Machine-learning estimates, not calculations

formula & theory & remark & work of separation [J/m²] \\
\hline
Fm-3m TaC(100) on F-43m DyNiSb(100) & estimated r2SCAN+rVV10 & this method failed a lab check: work of separation & 2 \\
Pm-3m Pd3Sn(100) on P-3m1 CaZn2As2(10-11) & estimated r2SCAN+rVV10 & this method failed a lab check: work of separation & 1.9 \\
F-43m SiGe(110) on Pnma SrGd2O4(001) & estimated r2SCAN+rVV10 & - & 1.4 \\
Sr$_{2}$TiO$_{4}$(001) on top of AlP(100) & estimated r2SCAN+rVV10 & - & 1.7 \\
MoSi$_{2}$(101) on top of Pt$_{3}$Si(11-1) & estimated r2SCAN+rVV10 & - & 3.8 \\
LaNbO$_{4}$(010) on top of hexagonal GaN(11-20) & estimated r2SCAN+rVV10 & - & 2 \\
YB$_{4}$(001) on top of ZnSiN$_{2}$(010) & estimated r2SCAN+rVV10 & this method failed a lab check: work of separation & 2.9 \\
Pt(111) on YPO$_{4}$(100) & estimated r2SCAN+rVV10 & this method failed a lab check: a work of adhesion's change between two substrates & 0.8 \\
TiW(110) [bcc (110)] on top of Sm(0001) & estimated r2SCAN+rVV10 & - & 3 \\
Fm-3m TiN(100) on Pnma Cr3C2(001) & estimated r2SCAN+rVV10 & - & 2.8 \\
R-3m NaHF2(11-20) on Fd-3m C(110) & estimated r2SCAN+rVV10 & - & 0.8 \\
Ti$_{2}$GaC(0001) on top of Pb(111) & estimated r2SCAN+rVV10 & - & 2.7 \\
TaC(100) on top of CuAu(101) & estimated r2SCAN+rVV10 & - & 2.1 \\
BiO$_{2}$(100) on top of RuAl$_{2}$(111) & estimated r2SCAN+rVV10 & - & 4.3 \\
SrZn$_{2}$P$_{2}$(0001) on top of t-ZrO$_{2}$(101) & estimated r2SCAN+rVV10 & - & 0.8 \\
Ti(10-10) on top of BeS(100) & estimated r2SCAN+rVV10 & this method failed a lab check: work of separation & 2.5 \\